Estimates, from a fitted model

# ML-estimated lattice parameter a [Å]; ML-estimated Young's modulus E [GPa]; ML-estimated thermal conductivity [W/(m K)]; ML-estimated average volume per atom [Å³]
BaInAu (P63/mmc): 6.67 50 7.3 29.6
Na2TiSeO6 (R-3): 5.670 123 2.68 11.89
Ta3Se4 (P63/m): 10.55 116 1.71 21.4
K2S3MnO11 (R-3c): 8.43 49.4 1.86 13.83
F12NNaO4 (P4/nmm): 7.97 14.2 1.13 13.85
Er0.43Hf0.57Sn3 (Pm-3m): 4.881 73 19.3 24.1
anti-bixbyite Cd3N2: 9.93 106 6.8 15.51
VMnBi0.9La0.1PbO6 (P4mm): 6.073 75 1.21 14.66
Ti5Ge2Al (I4/mcm): 8.50 195 7.4 16.33
Fe(SnCo)2 (P4/mbm): 5.343 153 9.0 15.32
BaNi1.87Co0.13Sb2 (I4/mmm): 4.567 69 14.3 22.5
NaCd(NO2)3 (R3): 7.43 37.7 1.51 12.93
SrH8OsRu2 (P42/mmc): 6.33 114 2.73 9.15
SrNiSb (P63/mmc): 4.288 74 18.4 25.1
Gd6Ta4Fe43 (P63/mcm): 7.72 177 12.1 14.13
Na0.3Ag0.7ZnP (P4/nmm): 4.559 83 1.30 18.42
K2Mg2Pd3I12 (P213): 10.35 16.0 0.68 37.5
Fe2As0.52S0.48C (P63/mmc): 3.861 202 10.1 10.86
La2P6Rh7 (P-421m): 5.812 202 12.1 16.14
Fe0.33Ta0.2V0.8Se2 (P-3m1): 5.520 88 2.09 19.04
Pr0.3Zr1.7Sb (I4/mmm): 8.78 141 7.1 23.2
SrAl2SnO6 (R-3): 5.458 170 4.34 12.38
Gd12ClIr7 (I4/mcm): 10.08 78 2.01 24.1
V0.9Re0.1 (Im-3m): 6.72 151 25.7 13.84
YbZnFeO4 (R-3m): 4.299 153 5.7 11.90
Cu3SCl4 (P213): 7.27 30.8 0.76 20.8
TiFe1.33Bi0.08Sb0.92 (F-43m): 6.38 183 7.7 16.02
LiSc (Fm-3m): 4.298 37.6 44.5 22.2
KAsWO6 (Fd-3m): 10.11 102 2.51 14.68
Ag2LiSi2 (P-3m1): 4.223 90 51 16.95
TbMoPb (P63/mmc): 5.396 103 4.90 23.0
CrInPb2O6 (Fm-3m): 7.44 89 1.69 14.20